Estimates, from a fitted model

Columns: ML-estimated room-temperature thermal conductivity [W m⁻¹ K⁻¹]; ML-estimated bulk modulus [GPa]; ML-estimated melting point [kelvins]; ML-estimated formation enthalpy [eV/at.]; ML-estimated Debye θ [K]
Ce0.97Pr0.03Fe4P12 | 13.6, 146, 1573, -0.64, 666
BaCuS | 1.39, 52, 1480, -1.3, 267
trigonal HfS<sub>1.33</sub>Te<sub>0.67</sub> (space group P-3m1, #164) | 3.29, 36.3, 1741, -1.5, 202
tetragonal CaLaOSe (space group P4/nmm, #129) | 11.5, 73, 2076, -2.8, 277
F<sub>4</sub>KOP | 1.05, 17.3, 573, -2.9, 260
K<sub>2</sub>SnTe<sub>2</sub> | 0.74, 14.9, 896, -0.9, 149
Co<sub>2</sub>P<sub>2</sub>Y | 25.5, 137, 1871, -1.0, 486
Zn<sub>0.75</sub>Be<sub>0.25</sub>Se | 5.7, 72, 1631, -0.9, 304